Q: What does ML-r²SCAN give for the (001) surface plane of Sr<sub>2</sub>ZrO<sub>4</sub> in I4/mmm?
A: The E<sub>ads</sub>(O) from r2SCAN is 2.22 eV.

Task: estimate the ML-RPBE result for the (115) surface plane of VNi<sub>15</sub>In<sub>4</sub> in P4/mmm.
Answer: DFT-RPBE adsorption energy E<sub>ads</sub> of C 1.75 eV

Q: What does ML-RPBE give for the (010) surface plane of CuLa<sub>4</sub>NiSe<sub>4</sub> in Cmcm?
A: The DFT-RPBE adsorption energy E<sub>ads</sub> of O is -0.54 eV.

Q: What does ML-RPBE give for the (301) surface plane of Cu<sub>8</sub>Ge in I4/mmm?
A: The DFT-RPBE adsorption energy E<sub>ads</sub> of H is -0.14 eV.

Task: estimate the ML-RPBE result for the (1-10) surface plane of W<sub>14</sub>Re<sub>3</sub>Ir<sub>15</sub> in P1.
Answer: DFT-RPBE adsorption energy E<sub>ads</sub> of O -1.17 eV

Q: What does an ML model of the study of adsorption in HSE06 (starting from r2SCAN's structures) give for the (010) surface of C7H5Br2NO in P212121?
A: The HSE06 adsorption energy of OH is 1.58 eV.

Task: estimate the ML-RPBE result for the (113) surface plane of Cu<sub>2</sub>MnSnO<sub>4</sub> in P2/m.
Answer: DFT-RPBE adsorption energy E<sub>ads</sub> of O 1.64 eV

Q: What does ML-RPBE give for the (110) surface plane of ScHfGe in P4/nmm?
A: The DFT-RPBE adsorption energy E<sub>ads</sub> of H is -0.98 eV.

Q: What does an ML model of the study of adsorption in HSE06 (starting from r2SCAN's structures) give for the (21-31) surface plane of ZnTe in P6<sub>3</sub>mc?
A: The adsorption energy E<sub>ads</sub> of H at the HSE06 level is 1.64 eV.

Task: estimate the ML-RPBE result for the (001) surface plane of Sr<sub>3</sub>Ga<sub>4</sub> in Immm.
Answer: DFT-RPBE adsorption energy E<sub>ads</sub> of H -0.22 eV

Q: What does an ML model of the study of adsorption in HSE06+D4 (starting from r2SCAN's structures) give for the (100) surface of Sr3In2Ge in Cmcm?
A: The HSE06-D4 E<sub>ad</sub> of O is -1.71 eV.

Q: What does ML-RPBE give for the (102) surface plane of ordered Zn<sub>0.75</sub>Mg<sub>0.25</sub>Se in I-42m?
A: The DFT-RPBE adsorption energy E<sub>ads</sub> of O is 1.70 eV.